Learned estimates of DFT results for materials that may not exist (not calculations):

| Compound | Space group | System | Method | Remark | Result |
|---|---|---|---|---|---|
| In0.375Ga0.625As0.3125P0.6875/Al0.8125Ga0.1875As0.3125P0.6875 heterojunction on In0.25Al0.75As(001) | - | - | ML-HSE06 with spin–orbit coupling | this method failed a lab check | conduction-band offset (Al0.8125Ga0.1875As0.3125P0.6875 minus In0.375Ga0.625As0.3125P0.6875) -0.05 eV |
| Cs3MoNO3 | Pmn21, No. 31 | - | ML-hybrid DFT (HSE06) | - | ε∞ 2.97 |
| ordered ZnSe0.2S0.8 | I-4m2, No. 119 | titanium at the zinc position (TiZn) | ML-hybrid DFT (HSE06) | further charges may be stable | ε(+/0) − Ev 1.88 eV |
| Pmmn Cu3Sn(001) on I-42d MgGeP2(100) | - | - | ML-r2SCAN+rVV10 | this method failed a lab check | ideal work of separation 1.31 J m⁻² |
| Cu2GeSe3(010) [Cc] covered by Pd(100) [Fm-3m] | - | - | ML-r2SCAN+rVV10 with HSE06 band edges | this method failed a lab check | barrier height ΦBn -0.07 eV |
| NiPdAl2Si2 | P-4m2 | - | ML-DFT (r2SCAN) | - | heat of formation -0.49 eV atom⁻¹ |
| CaO4Ti2(023) surface | Cmcm, No. 63 | - | ML-RPBE | - | N adsorption energy (RPBE) -1.01 eV |
| CaHo2ZrN4 | Fmm2 | interstitial N | ML-hybrid DFT (HSE06) | further charges may be stable; 4f levels left out | ε(+/0) − Ev 0.75 eV |
| Cl6CoMg2 | Pnnm, No. 58 | for T = 300 K | ML-DFT (r2SCAN) | - | kL (no isotope scattering) 2.90 W/(m·K) |
| amorphous Se23S77 | - | - | an ML model of a learned potential | - | density ρ 2.49 g/cm^3 |
| Si6Zr5(010) surface | Cmmm, No. 65 | - | ML-BEEF-vdW, on RPBE's structures | - | E_ads of OH (BEEF-vdW) -1.17 eV |
| Au(111) on top of Mg-terminated KMgF3(001) (cubic perovskite type) | - | - | ML-r2SCAN+rVV10 with HSE06 band edges | - | barrier height ΦBn 5.48 eV |
| Ga2Ge2S5Zn(010) surface | Cm, No. 8 | - | ML-DFT (r2SCAN) | - | DFT-r2SCAN NH3 adsorption energy -1.26 eV |
| silver chloroplatinate(110) surface | Fm-3m, No. 225 | - | ML-r2SCAN+rVV10 | - | surface energy γ 0.26 J m⁻² |
| GdHg2Sn | P4/mmm, No. 123 | - | ML-DFT (r2SCAN) | - | estimated energy band gap 0.00 eV |
| Rb2Se6Tc3 | C2/c, No. 15 | - | ML-r2SCAN+rVV10 | - | estimated energy band gap 1.06 eV |
| monoclinic lanthanum orthophosphate | - | - | ML-DFT (r2SCAN) | - | r2SCAN-calculated ε_inf 3.33 |
| In3Y2Zn(151) surface | Cmmm, No. 65 | - | ML-DFT (r2SCAN) | - | work function 3.70 eV |
| La3O8Re | P1, No. 1 | - | ML-DFT (r2SCAN) | - | heat of formation -3.08 eV atom⁻¹ |
| a-Ga20Te55Se25 (at.%) | - | - | ML-r2SCAN+rVV10 | a learned potential made the glass | density ρ 5.27 g/cm^3 |
| CoFeInTi | F-43m, No. 216 | - | ML-DFT (r2SCAN) | - | bulk elastic modulus 122 GPa |
| Gd6BeBi2 | I4/mmm | - | ML-r2SCAN+rVV10 | - | G-modulus 31.1 GPa |
| KSe3W3(11-23) surface | R-3, No. 148 | - | ML-r2SCAN+rVV10 | - | work function 4.15 eV |
| F4GeRb2(021) surface | Cmcm, No. 63 | - | ML-DFT (r2SCAN) | - | ionization potential 4.48 eV |